Learned estimates of DFT results for known or invented materials (not calculations).

With ML-r2SCAN, we obtain for a (100) slab of La$_{2}$RhCu intermetallic [Amm2] a work function of 2.5 eV.

Calculations on crystalline IrNb on top of a-HfO$_{2}$, with 7 O/nm² at the interface with ML-r2SCAN (remark: a learned potential made the glass) yield a unrelaxed work of separation of 3.6 J/m².

With ML-r2SCAN with HSE06's shift, we obtain for amorphous zirconium lutetium hafnium titanium oxide (Zr$_{0.67}$Lu$_{0.15}$Hf$_{0.12}$Ti$_{0.06}$O$_{1.925}$) (remark: a learned potential made the glass; this method failed a lab check) a predicted Tauc gap of 4.7 eV.

With ML-r2SCAN, we obtain for Ba$_{8}$La$_{4}$Pt$_{6}$Au$_{3}$ intermetallic [I$\bar{4}$2d] a mean linear thermal expansion at 300 K of 14 ppm/K.

With ML-HSE06, we obtain for amorphous Se-Ga-Sb (25 at.% Ga and 19 at.% Sb, balance Se) (remark: a learned potential made the glass) a predicted gap without tail states of 2.1 eV.

With ML-r2SCAN, we obtain for vanadium nitride (V$_{2}$N) [Pbcn] (remark: without LO-TO splitting) a highest zone-center phonon of 678 cm-1.

Calculations on barium hafnium fluoride (BaHfF$_{6}$) [R$\bar{3}$] with ML-r2SCAN yield a hole mass of 10 m_e.

With ML-r2SCAN, we obtain for IrSbTe$_{4}$ [P2$_{1}$] a hole mass of 0.5 m_e.

Calculations on Imma BaAg2(011) on F-43m AlSb(110) with ML-r2SCAN+rVV10 with HSE06 band edges (remark: this method failed a lab check) yield an electron barrier of 0.9 eV.

With ML-HSE06 with spin–orbit coupling, we obtain for the In$_{x}$Ga$_{1-x}$Sb (x = 0.1875)/Al$_{x}$Ga$_{1-x}$Sb (x = 0.875) heterojunction, strained to InP (001) (remark: this method failed a lab check) a hole barrier from the first layer into the second of 0.5 eV.

With ML-r2SCAN, we obtain for a dilute Cr solute in Zr [P63/mmc] a heat of solution from its element of 0.8 eV.

With ML-r2SCAN+rVV10, we obtain for the rhombohedral RbSmO$_{2}$(0001)/orthorhombic Zr$_{2}$Se(010) interface (remark: this method failed a lab check) a work of separation of 0.3 J/m².